Estimates, from a fitted model

The room-temperature ML-estimated Debye temperature for PrAg2Rh2 is approximately 290 K.
Here we consider InAl2Pd5, which has an ML-estimated Debye temperature Θ_D of 300 K.
Typical ML-estimated θ_D of LuNb2: 173 K
As a reference point, Dy9Hg5Sb5 has an ML-estimated Debye θ of 199 K.
Inset: BeCuBi; ML-estimated Debye temperature = 220 K.
Ca0.79Ni0.21As2S4 possesses an ML-estimated Debye temperature θ_D of 256 K.
Regarding Li2Ho2C3, its ML-estimated Debye characteristic temperature is 395 kelvins.
IIRC the ML-estimated Debye temperature of Sr2BaCu2(BiO4)2 is around 302 K.